Rough figures, taken from calculations and perturbed at random

According to approximate HSE06, a Ga_Zn substitution paired with a vacant zinc site in crystalline InGaZnO4, with Ga and Zn ordered in rows (remark: the host may rearrange around Ga_Zn–v_Zn(+2); a lower state of Ga_Zn–v_Zn(+2) may be missing) has a (+2/-1) level measured from the valence band maximum of 0.98 eV.

According to approximate HSE06, a single S atom replacing O adjacent to one S atom in place of a host O atom in β-Ga2O3 has a +2/0 thermodynamic level (from VBM) of 2.71 eV.

At the approximate r2SCAN level, Cl atom at an interstitial site in the -1 charge state in La2O3 (P-3m1) (hexagonal) (remark: In r2SCAN a form with the displaced host atom further from the guest, or the host further rearranged, lies up to 0.4 eV below the lowest compact form) shows a diffusion barrier (within the (0 0 1) plane) of 0.55 eV.

At the approximate HSE06 level, the N_O-Na_i complex in quartz (SiO2) (P3221) shows a binding energy with the Fermi level at the valence band's top of -1.17 eV.

According to approximate r2SCAN, interstitial Ti diffusion in CdTe (F-43m) (zinc-blende, charge +1, unpaired electrons: 3) (remark: The search reached its limit of time before it had tried every likely hop, so a lower path is likelier than usual) has a diffusion barrier (in all three dimensions) of 0.98 eV.

According to approximate HSE06, a single Ge atom replacing Al immediately neighbouring Zr on the Al sublattice in wurtzite AlN (P63mc) has a binding energy (positive if they attract) (Ge_Al(-1) + Zr_Al(+1) → Ge_Al–Zr_Al(0)) of 1.45 eV.

At the approximate HSE06 level, fluorine in place of one oxygen atom paired with substitutional nitrogen on the oxygen sublattice in polar orthorhombic HfO2 shows a ε(0/-2) measured down from the conduction band edge of 0.62 eV.

At the approximate HSE06 level, Fe on Ga's site next to interstitial F in wurtzite GaN (remark: Fe_Ga–F_i can rearrange into a lower defect; F_i can rearrange into a lower defect) shows a neutral-state association energy of 0.75 eV.

At the approximate HSE06 level, O on As's site next to interstitial H in zinc-blende GaAs shows a binding energy, neutral complex from neutral partners of 2.91 eV.

At the approximate HSE06 level, the C monovacancy and substitutional P on the Si site on neighbouring sites in 4H-SiC (P63mc) shows a transition level for +3/+2 relative to the VBM of 0.65 eV.

At the approximate HSE06 level, the Zr-on-Al substitution and substitutional F on the O site on neighbouring sites in α-Al2O3 shows an energy released by the reaction F_O(+1) + Zr_Al(0) → F_O–Zr_Al(+1) of -0.22 eV.

According to approximate HSE06, C at a site normally held by N with a single C atom replacing N as its nearest neighbour in BN (F-43m) has a binding energy of the pair in charge state -2 of -0.72 eV.

According to approximate HSE06, interstitially diffusing Al with charge +3 in rutile GeO2 has a migration energy (along [0 0 1]) of 0.71 eV.

According to approximate r2SCAN, interstitial Al diffusion in Y2O3 (Ia-3) (bixbyite, charge +3) has a migration barrier (in all three dimensions) of 1.81 eV.

According to approximate HSE06, the first-neighbour pair formed by the V_W defect and one Mo atom in place of a host W atom in 2H-WS2 (P63/mmc) has a binding energy of the -1 complex of -0.45 eV.

At the approximate HSE06 level, Ge on Si's site next to Hf on Si's site in β-Si3N4 (P63/m) shows a binding energy of the 0 complex of 0 eV.

According to approximate HSE06, substitutional Si on the Hf sublattice paired with Si at a Hf site in hafnon, HfSiO4 has a stabilization energy of the pair in Si_Hf(0) + Si_Hf(0) → Si_Hf–Si_Hf(0) of 1 eV.

At the approximate HSE06 level, the Na_Zn substitutional defect next to one Ag atom in place of a host Zn atom in sphalerite (ZnS) shows a ε(-1/-2) above the valence band maximum of 1.46 eV.

According to approximate HSE06, Ge on Si's site next to a vacancy of Si in diamond cubic Si has a ε(+2/+1) above the valence band maximum of -0.05 eV.

At the approximate HSE06 level, Mg replacing a Hf atom next to Ta at a Hf site in HfZrO4 (Pc) (an ordered alloy) (remark: the host may rearrange around Mg_Hf(0)) shows a binding energy, neutral complex from neutral partners of 3.93 eV.

At the approximate HSE06 level, Ga on the Zr sublattice with Si substituting for Zr as its nearest neighbour in monoclinic ZrO2 (P21/c) shows a 0/-1 level, VBM-referenced of 1.3 eV.